Values estimated by a neural network for possibly hypothetical materials.

ML-r2SCAN+rVV10 run on Pt(111) on ZnO(11−20) (wurtzite structure) (remark: this method failed a lab check) finished: effective work of adhesion min(W_sep, 2γ_metal) = 1.56 J m⁻²
ML-r2SCAN+rVV10 run on interface between Pd(001) and Pd2Si(11−21) (remark: this method failed a lab check) finished: effective work of adhesion min(W_sep, 2γ_metal) = 3.66 J m⁻²
ML-r2SCAN+rVV10 run on interface between Cu(111) and LiCl(001) (remark: this method failed a lab check) finished: effective work of adhesion min(W_sep, 2γ_metal) = 0.382 J m⁻²
ML-r2SCAN+rVV10 run on interface between Sr(001) and Sr2TiO4(001) (remark: this method failed a lab check) finished: effective work of adhesion min(W_sep, 2γ_metal) = 0.85 J m⁻²
ML-r2SCAN+rVV10 run on interface between Ag(111) and Ti-terminated Ti3SiC2(0001) (remark: this method failed a lab check) finished: effective work of adhesion min(W_sep, 2γ_metal) = 2.49 J m⁻²
ML-r2SCAN+rVV10 run on interface between Au(001) and CaO(110) (remark: this method failed a lab check) finished: effective work of adhesion min(W_sep, 2γ_metal) = 1.37 J m⁻²
ML-r2SCAN+rVV10 run on Ca(001) on PdCoO2(01−11) (delafossite structure) (remark: this method failed a lab check) finished: effective work of adhesion min(W_sep, 2γ_metal) = 1.16 J m⁻²
ML-r2SCAN+rVV10 run on Ni(111) on BaF2(110) (fluorite structure) (remark: this method failed a lab check) finished: effective work of adhesion min(W_sep, 2γ_metal) = 0.51 J m⁻²
ML-r2SCAN+rVV10 run on interface between Nb(110) and Ti-terminated Ti3SiC2(0001) (remark: this method failed a lab check) finished: effective work of adhesion min(W_sep, 2γ_metal) = 4.49 J m⁻²
ML-r2SCAN+rVV10 run on interface between Al(111) and diamond-structured C(110) (remark: this method failed a lab check) finished: effective work of adhesion min(W_sep, 2γ_metal) = 2.07 J m⁻²
ML-r2SCAN+rVV10 run on interface between Ce(001) and ZrSiO4(101) (remark: this method failed a lab check) finished: effective work of adhesion min(W_sep, 2γ_metal) = 1.81 J m⁻²
ML-r2SCAN+rVV10 run on interface between Ga(010) and β-gallia-structured Al2O3(100) (remark: this method failed a lab check) finished: effective work of adhesion min(W_sep, 2γ_metal) = 0.320 J m⁻²
ML-r2SCAN+rVV10 run on interface between Ni(001) and Ti-terminated Ti2SC(0001) (remark: this method failed a lab check) finished: effective work of adhesion min(W_sep, 2γ_metal) = 5.1 J m⁻²
ML-r2SCAN+rVV10 run on interface between Co(0001) and Y-terminated YB2(0001) (remark: this method failed a lab check) finished: effective work of adhesion min(W_sep, 2γ_metal) = 3.43 J m⁻²
ML-r2SCAN+rVV10 run on interface between Be(0001) and Mo-terminated Mo3Si(110) (remark: this method failed a lab check) finished: effective work of adhesion min(W_sep, 2γ_metal) = 3.74 J m⁻²
ML-r2SCAN+rVV10 run on interface between Al(001) and HfC(001) (remark: this method failed a lab check) finished: effective work of adhesion min(W_sep, 2γ_metal) = 2.22 J m⁻²
ML-r2SCAN+rVV10 run on interface between Re(0001) and La2O3(0001) (remark: this method failed a lab check) finished: effective work of adhesion min(W_sep, 2γ_metal) = 1.32 J m⁻²
ML-r2SCAN+rVV10 run on interface between NiAl(110) and CaCO3(10−14) (remark: this method failed a lab check) finished: effective work of adhesion min(W_sep, 2γ_metal) = 0.57 J m⁻²
ML-r2SCAN+rVV10 run on interface between Sb(0001) and Ga-terminated Ti2GaC(0001) (remark: this method failed a lab check) finished: effective work of adhesion min(W_sep, 2γ_metal) = 0.58 J m⁻²
ML-r2SCAN+rVV10 run on interface between V(110) and Nb2O5(100) (remark: this method failed a lab check) finished: effective work of adhesion min(W_sep, 2γ_metal) = 3.73 J m⁻²
ML-r2SCAN+rVV10 run on interface between Re(0001) and Ni2B(101) (remark: this method failed a lab check) finished: effective work of adhesion min(W_sep, 2γ_metal) = 5.0 J m⁻²
ML-r2SCAN+rVV10 run on interface between TiN(001) and ScPO4(100) (remark: this method failed a lab check) finished: effective work of adhesion min(W_sep, 2γ_metal) = 0.72 J m⁻²
ML-r2SCAN+rVV10 run on K(110) on MoB2(10−14) (rhombohedral MoB2 structure) (remark: this method failed a lab check) finished: effective work of adhesion min(W_sep, 2γ_metal) = 0.263 J m⁻²
ML-r2SCAN+rVV10 run on interface between Ir(111) and ScPO4(100) (remark: this method failed a lab check) finished: effective work of adhesion min(W_sep, 2γ_metal) = 0.77 J m⁻²
ML-r2SCAN+rVV10 run on Ir(111) on SrF2(110) (fluorite structure) (remark: this method failed a lab check) finished: effective work of adhesion min(W_sep, 2γ_metal) = 0.53 J m⁻²
ML-r2SCAN+rVV10 run on Au(001) on HfSi(210) (FeB structure) (remark: this method failed a lab check) finished: effective work of adhesion min(W_sep, 2γ_metal) = 2.81 J m⁻²
ML-r2SCAN+rVV10 run on Ni(001) on SiC(10−10) (4H structure) (remark: this method failed a lab check) finished: effective work of adhesion min(W_sep, 2γ_metal) = 3.81 J m⁻²
ML-r2SCAN+rVV10 run on interface between Pb(001) and Sr-terminated SrZrO3(010) (remark: this method failed a lab check) finished: effective work of adhesion min(W_sep, 2γ_metal) = 0.51 J m⁻²
ML-r2SCAN+rVV10 run on interface between Bi(0001) and PtCoO2(11−20) (remark: this method failed a lab check) finished: effective work of adhesion min(W_sep, 2γ_metal) = 0.62 J m⁻²
ML-r2SCAN+rVV10 run on interface between Fe(110) and Sr-terminated SrZrO3(101) (remark: this method failed a lab check) finished: effective work of adhesion min(W_sep, 2γ_metal) = 1.32 J m⁻²
ML-r2SCAN+rVV10 run on interface between Al3Sc(111) and Sr2TiO4(001) (remark: this method failed a lab check) finished: effective work of adhesion min(W_sep, 2γ_metal) = 1.15 J m⁻²
ML-r2SCAN+rVV10 run on Rh(001) on Ta2C(01−11) (anti-CdI2 structure) (remark: this method failed a lab check) finished: effective work of adhesion min(W_sep, 2γ_metal) = 5.3 J m⁻²